Estimates for ideal, clean interfaces

estimated r2SCAN+rVV10 predicts that R-3c LaAlO3(10-14) on Pm-3m K3AuO(110) has an interface separation energy of 0.61 J/m^2.
estimated r2SCAN+rVV10 predicts that P63/mmc La(0001) on P6/mmm YB2(11-20) has an interface separation energy of 2.53 J/m^2.
estimated r2SCAN+rVV10 predicts that RbHoO2(10-14) deposited on AgTcO4(112) has an interface separation energy of 0.88 J/m^2.
estimated r2SCAN+rVV10 predicts that K(110) on a N-ended TaN(0001) (tungsten carbide type) substrate (remark: this method has passed no lab check, and failed one on pairs that react) has a work of interfacial separation per unit area of 2.01 J/m^2.
estimated r2SCAN+rVV10 gives V3B4(001) deposited on MgGeO3(110) (remark: this method failed a lab check: work of separation) an interface separation energy of 1.87 J/m^2.
estimated r2SCAN+rVV10 gives La(111) on an Al2O3(100) (β-gallia type) substrate (remark: this method failed a lab check: a work of adhesion's change between two substrates) a work of interfacial separation per unit area of 0.66 J/m^2.
estimated r2SCAN+rVV10 predicts that Nb5Te4(100) deposited on Zr3GeO8(101) (remark: this method failed a lab check: work of separation) has an interface separation energy of 0.83 J/m^2.
estimated r2SCAN+rVV10 predicts that Sr2Nb2O7(010) deposited on BaMgF4(010) has an interface separation energy of 1.07 J/m^2.
estimated r2SCAN+rVV10 predicts that K(110) on a SiC(110) (zinc blende type) substrate (remark: this method failed its lab check) has a work of interfacial separation per unit area of 1.03 J/m^2.
estimated r2SCAN+rVV10 gives TiN(001) on a rock salt-type ZrC(001) substrate (remark: this method has passed no lab check, and failed one on pairs that react) a work of interfacial separation per unit area of 1.44 J/m^2.
estimated r2SCAN+rVV10 gives P4/mmm NbRu(101) on F-43m GaN(100) (remark: this method failed a lab check: work of separation) an interface separation energy of 5.02 J/m^2.
estimated r2SCAN+rVV10 predicts that FeSe2(101) deposited on tetragonal GeO2(110) has an interface separation energy of 0.43 J/m^2.